These calculated values have been blurred a little, so none is exact

Within approximate hybrid DFT (HSE06), a Mg substitutional on Hf next to a Sr substitutional on Hf in monoclinic hafnium dioxide (remark: the host may rearrange around Mg_Hf–Sr_Hf(+1); a lower state of Mg_Hf–Sr_Hf(+1) may be missing; the host may rearrange around Mg_Hf(+2); the host may rearrange around Sr_Hf(+2)) is found to have a pair binding energy for Fermi level at the host's own trapped hole's level (energy cost of separating the pair) of 0.91 eV.